According to ML-r2SCAN, Li$_4$Zn(NH$_2$)$_6$ [C222$_1$] has a polaron effective mass m$_p$* (holes) of 8.8 m₀.
According to ML-r2SCAN, AlBiTi6 [Amm2] has a heat of formation with spin-orbit effects included of -0.20 eV atom⁻¹.